Estimates for ideal, clean interfaces

Crystal, Theory, Remark, Work of interfacial separation [J/m2]
P63/mmc Tm(0001) on I41/amd YSi2(103), ML-estimated r²SCAN+rVV10, -, 2.57
chalcopyrite CuAlTe₂(001) on an orthorhombic InS(100) substrate, ML-estimated r²SCAN+rVV10, -, 0.16
D0a TaNi₃(010) on a Cu3Au-type PaIr₃(110) substrate, ML-estimated r²SCAN+rVV10, -, 5.11
P63/mmc CuS(0001) on P4/nmm Ta2Se(001), ML-estimated r²SCAN+rVV10, -, 0.63
cubic OsSi(110) on a cubic Ge(110) substrate, ML-estimated r²SCAN+rVV10, -, 2.6
Pm-3m FeCo(110) on I4/mmm Bi2O2Se(103), ML-estimated r²SCAN+rVV10, this method failed a lab check: work of separation, 1.92
orthorhombic IrGe(001) on a cubic YSb(100) substrate, ML-estimated r²SCAN+rVV10, -, 1.6
fcc Rh(111) on a rhombohedral TlBiTe₂(0001) substrate, ML-estimated r²SCAN+rVV10, this method failed a lab check: work of separation, 1
I-42m Cu2HgSiTe4(001) on Pm-3m CsPbBr3(100), ML-estimated r²SCAN+rVV10, -, 0.41
tetragonal LiOH(001) on a cubic PbS(110) substrate, ML-estimated r²SCAN+rVV10, -, 0.37
cubic Nb₃Sn(100) on an orthorhombic HfSi₂(010) substrate, ML-estimated r²SCAN+rVV10, -, 4.17
tetragonal AgInS₂(110) on a rhombohedral CsICl₂(011̄2) substrate, ML-estimated r²SCAN+rVV10, -, 0.36
δ-ZnCl₂(100) on a 6H SiC(101̄0) substrate, ML-estimated r²SCAN+rVV10, -, 1.46
α2-Ti₃Al(0001) on a cubic FeRh(110) substrate, ML-estimated r²SCAN+rVV10, -, 4.15
P-3m1 PtSe2(0001) on R-3 CaSnO3(0001), ML-estimated r²SCAN+rVV10, this method failed a lab check: work of separation, 0.43
cubic C(110) on an orthorhombic Rb₂S₃(100) substrate, ML-estimated r²SCAN+rVV10, -, 1.3
trigonal HfSe₂(0001) on a rhombohedral Bi₂Te₂Se(0001) substrate, ML-estimated r²SCAN+rVV10, -, 0.24
P-3m1 PtSe2(0001) on P63/mmc Cr2AlC(0001), ML-estimated r²SCAN+rVV10, -, 2.36
fcc Th(100) on an orthorhombic SrHfO₃(010) substrate, ML-estimated r²SCAN+rVV10, this method failed a lab check: work of separation, 1.39
tetragonal NiSi₃P₄(101) on a hexagonal AgCoO₂(0001) substrate, ML-estimated r²SCAN+rVV10, -, 2.29
monoclinic Ir₄Si₅(100) on an orthorhombic CuSbS₂(001) substrate, ML-estimated r²SCAN+rVV10, this method failed a lab check: work of separation, 1.5
bcc Li(110) on a cubic Ir₃Ge₇(110) substrate, ML-estimated r²SCAN+rVV10, -, 2.23
monoclinic Sr₂Ru₃O₁₀(100) on a bcc V(110) substrate, ML-estimated r²SCAN+rVV10, -, 4.29
Pa-3 MgSe2(110) on P42/mnm CoF2(110), ML-estimated r²SCAN+rVV10, -, 1.3